Machine-learning estimates, not calculations

When cubic Fe(100) on top of δ-NbN(100) is calculated with ML-estimated r2SCAN+rVV10, the work of interfacial separation is 2.89 J/m2.

When hexagonal CaIn2P2(10-10) on top of cubic CuI(110) is calculated with ML-estimated r2SCAN+rVV10, the work of interfacial separation is 0.4 J/m2.

When Pmmn CuTe(001) on P-3m1 Ni2In3(10-10) is calculated with ML-estimated r2SCAN+rVV10, the work of interfacial separation is 0.89 J/m2.

When C15 HfMo2(111) on top of fcc Al(111) is calculated with ML-estimated r2SCAN+rVV10, the work of interfacial separation is 4.19 J/m2.

We ran ML-estimated r2SCAN+rVV10 on hexagonal BaAg5(11-21) on top of tetragonal CaO2(001) (remark: this method failed a lab check: work of separation) and found that its work of interfacial separation is 0.98 J/m2.

When cubic LaRu2(111) on top of D03 Fe3Si(100) is calculated with ML-estimated r2SCAN+rVV10, the work of interfacial separation is 3.11 J/m2.

When WC-type MoP(10-10) on top of L12 ThRh3(110) is calculated with ML-estimated r2SCAN+rVV10, the work of interfacial separation is 4.2 J/m2.

When I4/m Ti5Se4(100) on Pnma Rb2ZnCl4(001) is calculated with ML-estimated r2SCAN+rVV10 (remark: this method failed a lab check: work of separation), the work of interfacial separation is 0.49 J/m2.